Read every value below as a machine-learned estimate of what the stated method would give, not as a calculation or measurement. Some random noise has been added.

In ML-estimated HSE06, the neutral-pair binding energy (positive when the pair is more stable than its separate neutral parts) associated with a defect pair in cuprite Cu2O with Sb at a site normally held by O next to the W interstitial is 1.39 eV.
Turning to the 1NN complex of the Nb_i defect with Na on the Be sublattice in wurtzite BeO, the ML-estimated HSE06 defect binding energy (pair and separate parts all uncharged, positive means bound) amounts to about 8.5 eV.
We consider Cd on the B sublattice paired with interstitial Nb at nearest-neighbour distance in BN (P63/mmc), for which the ML-estimated HSE06 pairing energy (isolated neutral defects minus neutral pair, positive if bound) is 5.3 eV.
Next is H substituting for Te in the first coordination shell of one Ti atom in an interstitial position in ZnTe (F-43m), where ML-estimated HSE06 puts the defect-pair binding energy (all species neutral, positive for attraction) at 1.7 eV.
The ML-estimated HSE06 result for the binding energy of P at a site normally held by S and an interstitial N atom side by side in WS2 (P63/mmc) (remark: all defects neutral) is 1.3 eV.
